Surrogate-model predictions

Pm-3m Na3OCl(110) on Fd-3m Ca2Ta2O7(110) was studied in ML-predicted r²SCAN+rVV10, where its work of separation equals 0.97 J/m².

Within ML-predicted r²SCAN+rVV10, TaO$_2$ (100) [P4$_2$/mnm]/InNbO$_4$ (010) [P2/c] (remark: this method failed a lab check: work of separation) is found to have a work of separation of 1.38 J/m².

TaN (100) [Fm$\bar{3}$m]/BeS (100) [F$\bar{4}$3m] was studied in ML-predicted r²SCAN+rVV10 (remark: this method failed a lab check: work of separation), where its work of separation equals 1.51 J/m².

Within ML-predicted r²SCAN+rVV10, WC (11$\bar{2}$0) [P$\bar{6}$m2]/Ca$_3$V$_2$O$_8$ (11$\bar{2}$) [C2/m] (remark: this method failed a lab check: work of separation) is found to have a work of separation of 1.97 J/m².